# Machine-learning estimates for possibly hypothetical materials

BePd on ZnO(10-10) by ML-r2SCAN meta-GGA => specific interfacial energy -0.85 J/m2
YB12 on Ge(001) by ML-r2SCAN meta-GGA => specific interfacial energy 1.55 J/m2
VRh3/ZnS (001) stack by ML-r2SCAN meta-GGA => specific interfacial energy 1.07 J/m2
ZrGe/β-Ga2O3 (100) stack by ML-r2SCAN meta-GGA => specific interfacial energy -2.39 J/m2
Pt5Ga3/GaSb (110) stack by ML-r2SCAN meta-GGA => specific interfacial energy 0.31 J/m2
YIn3/CdS (000-1) stack by ML-r2SCAN meta-GGA => specific interfacial energy -0.84 J/m2
NiB/InGaP2 (001) stack by ML-r2SCAN meta-GGA => specific interfacial energy 0.84 J/m2
Ti2N/ZnS (001) stack by ML-r2SCAN meta-GGA => specific interfacial energy 0.40 J/m2